Estimates, from a fitted model

ML-estimated thermionic work function [eV]
Ta0.2Ti0.8B2 is 4.48
La0.1Sr0.9B6 is 2.94
La0.35Sr0.65B6 is 2.56
Pr₀.₁Er₀.₉ is 3.14
Hf₀.₉₈Mn₀.₀₂ is 4.03
FPt₆ is 5.60
NaBi₀.₈Sb₀.₂Te₂ is 4.79
Nd2N is 2.68
La0.36Sr0.64B6 is 2.56
Ca₀.₄La₀.₆B₆ is 2.71
Ge₅Se₈ is 5.26
Nb₃N₂ is 3.48
AlCl₃H₆O₂S is 5.12
OSe2 is 5.26
MgBeNiO₃ is 4.84
Y₀.₉₉Tm₀.₀₁As is 4.04
Zn1.81Sn0.19N2 is 4.79
Ca4Cd3CuGe4 is 3.56
BaAgPS₄ is 5.04
ZrS₁.₄₈Se₀.₅₂ is 5.30
LiSm(GeS₃)₂ is 5.09
Sr₀.₇₈La₀.₂₂B₆ is 2.62
Fe4.7Te8Pb0.3 is 4.87
Zn₁.₆₇Sn₀.₃₃N₂ is 4.65
Sr₂HgTe₃ is 4.56
DyS₃ (Pm-3m, #221) is 5.10